ML-r2SCAN+rVV10 predicts that Y and Al on each other's sites in AlY3As4 (P-43m) (charge: 0) has an energy to exchange two nearby atoms of 1.84 eV.
ML-r2SCAN with hybrid band edges predicts that a SiGe channel with an a-Dy0.9Ti0.1O1.55 dielectric (remark: a learned potential made the glass; this method failed a lab check; 4f levels left out) has an electron barrier of 1.97 eV.